monoclinic AgNaCsCl3 (space group P21/m) by ML-r2SCAN → r2SCAN gap without the coupling 3.12 eV
CaMn4Si2Sn4 (space group P4/mmm) by ML-r2SCAN → wavelength (dip in reflectance) 469 nm